Formula; Space group; Method; Result
BaSrLiSi; Amm2; ML-DFT-r2SCAN; interband ε2 (1.25 eV) 10.9
Y4Ir2TeSe; P2/m; ML-r²SCAN+rVV10; resistivity times mean free path along worst axis 26.7 ×10⁻¹⁶ Ω m²